Machine-learning estimates for possibly hypothetical materials:

## LaKSi in P2₁/m, (101̄) face
ML-DFT-r2SCAN results
electron work function: 2.01 eV

## Al₁₃Ge₃ in Fm3̄, (312) face
ML-DFT-r2SCAN results
electron work function: 4.19 eV

## WCrBa₂O₆ in I4/m, (101) face
ML-DFT-r2SCAN results
electron work function: 2.51 eV

## Cr2Pt in Cmcm, (010) surface
ML-DFT-r2SCAN results
electron work function: 4.58 eV

## Ir₄Zr₃ in R3̄, (213̄1) face
ML-DFT (LDA) results
electron work function: 4.45 eV

## Al₄MgLa₃ in Pmmn, (120) face
ML-DFT-r2SCAN results
electron work function: 3.25 eV

## RhYSb in F4̄3m, (110) face
ML-DFT-r2SCAN results
electron work function: 3.65 eV

## La₃Cd₂Si₁₄MoAs₉ in Pmmm, (010) face
ML-DFT-r2SCAN results
electron work function: 4.47 eV

## Ga₂PtCoTe₆ in C2/m, (110) face
ML-r2SCAN+rVV10 results
electron work function: 4.95 eV

## Rh₃PdAgBe₃ in I4₁/amd, (114) face
ML-DFT-r2SCAN results
electron work function: 4.82 eV

## MgIn2Sn5 in Imm2, (103) surface
ML-DFT-r2SCAN results
electron work function: 4.03 eV

## Ga2C in R-3m, (01-12) surface
ML-r2SCAN+D4 results
electron work function: 4.16 eV